ML estimates for known or invented materials

CuMg2Sn4Y [Amm2] | ML-DFT (r2SCAN) | interband imaginary permittivity ε″ at 2 eV: 25.6
Ag3TaSe3S [R3m] | ML-r2SCAN and r2SCAN+rVV10 | ionic contribution to the dielectric constant: 0.346